Neural-network predictions for known or invented materials (not first-principles results)

At the ML-r2SCAN+rVV10 shifted to the HSE06 gap level, C10H14Cl4IrN4 (No. 15) shows an Abbe value of 13.

According to ML-DFT (r2SCAN), Ba2Y2Ge4O13 (No. 15) has an energy of the next conduction band above the lowest one of 0.9 eV.

At the ML-r2SCAN+rVV10 level, a Ta (110) [Im-3m]/TiC (100) [Fm-3m] stack shows a minimum interfacial distance of 2.2 Å.

According to ML-DFT (r2SCAN), ScMg (Pnma) has a solar absorptivity of the opaque material of 40 %.